Estimated by a model fitted to DFT

Calculations on a film of hexagonal VB2(10-11) on rhombohedral NiCl2(0001) with surrogate r²SCAN+rVV10 (remark: this method failed a lab check: work of separation) yield a work of separation of 0.36 J/m2.